Estimated by a model fitted to DFT

1. monoclinic HfO2, Lu–Se complex (Lu_Hf–Se_O): ML-estimated HSE06 hybrid DFT pairing energy (positive if bound) for Lu_Hf′ + Se_O^{×} -> (Lu_Hf–Se_O)′ 0.16 eV